Calculated results with some random noise added

cubic indium(III) phosphide [F4̄3m], K interstitial migration, zinc-blende, charge state +1 by approximate DFT-r2SCAN → 3D migration barrier 1.35 eV